Estimated by a model fitted to DFT

| Crystal | Space group | Case | Functional | Remark | Result |
|---|---|---|---|---|---|
| ordered Hf₀.₅Zr₀.₅O₂ | Pc | Be(Zr)–La(Zr) complex, ordered alloy | surrogate HSE06 hybrid DFT | shallow levels aren't counted | transition level above valence band (+1/0) 0.77 eV |
| beta-Ga2O3 | C2/m | interstitial Cr next to interstitial Ga | ML-HSE06 hybrid DFT | - | binding energy (positive if they attract) (Cr_i(0) + Ga_i(+1) → Cr_i–Ga_i(+1)) 0.84 eV |
| C-type scandium oxide | - | Li(Sc)–Zr(Sc) complex | ML-estimated HSE06 hybrid DFT | - | binding energy (positive if they attract) (Li_Sc(-2) + Zr_Sc(-1) → Li_Sc–Zr_Sc(-3)) -0.18 eV |
| CuAu-I ordered In₀.₅Ga₀.₅As | P4̄m2 | Zr(Ga)–V(As) complex, ordered alloy | ML-estimated HSE06 hybrid DFT | - | binding energy (positive if they attract) (Zr_Ga(+1) + v_As(+1) + 2 e⁻ → Zr_Ga–v_As(0)) 0.31 eV |